# A fitted model's guesses for possibly hypothetical materials (not calculations)

[ML-DFT (PBEsol)] BiPtTe (11-20) surface (No. 156): E_vac − EF = 4.5 eV
[ML-DFT (r2SCAN)] Hf3GaC2 (21-30) surface (No. 194): E_vac − EF = 3.4 eV
[ML-DFT (r2SCAN)] Y3Nb (Pm-3m), (211) surface: E_vac − EF = 3.0 eV
[ML-DFT (r2SCAN)] BiCd3 (110) surface (No. 225): E_vac − EF = 4.1 eV
[ML-r²SCAN+rVV10] LaCuAg2 (112) surface (No. 129): E_vac − EF = 3.3 eV
[ML-DFT (PBEsol)] ScMnN2 (P4/mmm), (111) surface: E_vac − EF = 3.6 eV
[ML-DFT (r2SCAN)] Zr3CO2 (031) surface (No. 70): E_vac − EF = 2.5 eV
[ML-DFT (r2SCAN)] FePd5Cu2 (101) surface (No. 42): E_vac − EF = 4.8 eV
[ML-r²SCAN+rVV10] Cs5Nb4Te8 (0001) surface (No. 160): E_vac − EF = 2.0 eV
[ML-DFT (r2SCAN)] NbWPd4 (10-10) surface (No. 186): E_vac − EF = 4.7 eV
[ML-DFT (r2SCAN)] BaB2N (Pbam), (121) surface: E_vac − EF = 2.2 eV
[ML-DFT (r2SCAN)] Ta3GeN (130) surface (No. 63): E_vac − EF = 4.0 eV